ML-r²SCAN gives Sc2Te6O21 (P-1) a G of 85 GPa.
ML-r2SCAN+rVV10 predicts that orthorhombic Na₂Sc₁₀Ge₂Sb₄Te₂₃ (Pmm2) has a G of 19 GPa.
ML-r²SCAN predicts that cubic Ti₈FGe₇ (Fm3̄m) has a G of 76 GPa.
ML-r²SCAN gives monoclinic Sr₂CaTaO₆ (strontium calcium tantalum oxide) (Cm) a G of 49 GPa.